Surrogate-model predictions

ML-r2SCAN+rVV10 gives cubic AuZn (110) on a tetragonal WSi2 (101) substrate an ideal work of separation (W_sep) of 2.31 J/m^2.

ML-r2SCAN+rVV10 predicts that tetragonal TiAl (101) on a hexagonal Nb2GaC (0001) substrate has an ideal work of separation (W_sep) of 4.44 J/m^2.

ML-r2SCAN+rVV10 predicts that I4/mcm Mo5Si3(110) on I4/mcm TiSb2(110) has an ideal work of separation (W_sep) of 2.59 J/m^2.

ML-r2SCAN+rVV10 predicts that fcc Pd (100) on a stannite Cu2CdSnTe4 (103) substrate (remark: this method failed a lab check: work of separation) has an ideal work of separation (W_sep) of 2.49 J/m^2.

ML-r2SCAN+rVV10 predicts that hexagonal PdTe (10-11) on a rhombohedral RbLuSe2 (11-20) substrate (remark: this method failed a lab check: work of separation) has an ideal work of separation (W_sep) of 0.78 J/m^2.

ML-r2SCAN+rVV10 predicts that Ag (001) on B-terminated ScB2 (0001) (remark: this method has passed no lab check, and failed one on pairs that react) has a separation work of 2.89 J/m^2.

ML-r2SCAN+rVV10 gives I4/m Hf5Te4(100) on Fm-3m Ag(111) an ideal work of separation (W_sep) of 0.86 J/m^2.

ML-r2SCAN+rVV10 gives hexagonal Sr3GaN3 (0001) on a cubic BeSe (111)A substrate an ideal work of separation (W_sep) of 1.59 J/m^2.

ML-r2SCAN+rVV10 predicts that Pm-3m Cu3Au(111) on R-3m Ti5Al2C3(0001) has an ideal work of separation (W_sep) of 4.03 J/m^2.

ML-r2SCAN+rVV10 gives hexagonal YCu5 (10-10) on a hexagonal WC (10-10) substrate an ideal work of separation (W_sep) of 3.84 J/m^2.

ML-r2SCAN+rVV10 gives F-43m ZnSe(110) on Ia-3 La2O3(110) an ideal work of separation (W_sep) of 1.19 J/m^2.

ML-r2SCAN+rVV10 gives rhombohedral PdCoO2 (01-12) on a cubic TlBr (110) substrate (remark: this method failed a lab check: work of separation) an ideal work of separation (W_sep) of 0.7 J/m^2.

ML-r2SCAN+rVV10 gives P6/mmm LaCu2(10-11) on Fm-3m NaBr(100) (remark: this method failed a lab check: work of separation) an ideal work of separation (W_sep) of 0.46 J/m^2.

ML-r2SCAN+rVV10 gives Fm-3m Li2S(111) on Fm-3m HfO2(110) an ideal work of separation (W_sep) of 1.38 J/m^2.

ML-r2SCAN+rVV10 predicts that P63/mmc Nb2GaC(0001) on Pm-3m LaSn3(111) has an ideal work of separation (W_sep) of 3.15 J/m^2.

ML-r2SCAN+rVV10 predicts that Pnma LaYO3(001) on R-3m NaLuS2(10-14) has an ideal work of separation (W_sep) of 1.13 J/m^2.

ML-r2SCAN+rVV10 predicts that AuCu3-type TmIn3 (100) on a tetragonal PbTiO3 (100) substrate (remark: this method failed a lab check: work of separation) has an ideal work of separation (W_sep) of 1.67 J/m^2.

ML-r2SCAN+rVV10 predicts that Fm-3m Al(111) on Pm-3m LaMg(111) has an ideal work of separation (W_sep) of 2.04 J/m^2.

ML-r2SCAN+rVV10 gives rhombohedral MgB9N (0001) on a hexagonal WS2 (0001) substrate an ideal work of separation (W_sep) of 0.45 J/m^2.

ML-r2SCAN+rVV10 predicts that orthorhombic TiSi (001) on a scheelite-type CaZnF4 (112) substrate (remark: this method failed a lab check: work of separation) has an ideal work of separation (W_sep) of 1.39 J/m^2.

ML-r2SCAN+rVV10 gives P63/mmc Tm(10-11) on P4/nmm HfSiS(001) an ideal work of separation (W_sep) of 2.06 J/m^2.

ML-r2SCAN+rVV10 predicts that Sb (0001) on MgB2 (10−11) (remark: this method has passed no lab check, and failed one on pairs that react) has a separation work of 0.9 J/m^2.

ML-r2SCAN+rVV10 predicts that post-perovskite CaPtO3 (011) on a cubic PbSe (100) substrate has an ideal work of separation (W_sep) of 1.3 J/m^2.

ML-r2SCAN+rVV10 predicts that tetragonal WB (001) on a cubic Lu2Ti2O7 (100) substrate (remark: this method failed a lab check: work of separation) has an ideal work of separation (W_sep) of 1.16 J/m^2.

ML-r2SCAN+rVV10 gives orthorhombic AlInN2 (010) [wurtzite (10-10)] on an orthorhombic BaSiO3 (001) substrate an ideal work of separation (W_sep) of 1.41 J/m^2.

ML-r2SCAN+rVV10 gives I-42d AgGaS2(101) on Fm-3m AgBr(100) an ideal work of separation (W_sep) of 0.59 J/m^2.

ML-r2SCAN+rVV10 predicts that tetragonal CoPt (101) on a cubic Ge (111) substrate (remark: this method failed a lab check: work of separation) has an ideal work of separation (W_sep) of 2.45 J/m^2.

ML-r2SCAN+rVV10 gives C2/m AlNbO4(20-1) on Fm-3m MnS(100) an ideal work of separation (W_sep) of 0.71 J/m^2.

ML-r2SCAN+rVV10 gives Fm-3m Pb(111) on Fm-3m ZrO2(111) (remark: this method failed a lab check: work of separation) an ideal work of separation (W_sep) of 0.59 J/m^2.

ML-r2SCAN+rVV10 gives monoclinic Cu2GeS3 (010) on a monoclinic ScNbO4 (110) substrate an ideal work of separation (W_sep) of 0.92 J/m^2.

ML-r2SCAN+rVV10 predicts that tetragonal Sn (101) on a tetragonal MgF2 (100) substrate (remark: this method failed a lab check: work of separation) has an ideal work of separation (W_sep) of 0.26 J/m^2.

ML-r2SCAN+rVV10 predicts that cubic HfN (100) on a tetragonal NiSi3P4 (100) substrate (remark: this method failed a lab check: work of separation) has an ideal work of separation (W_sep) of 1.67 J/m^2.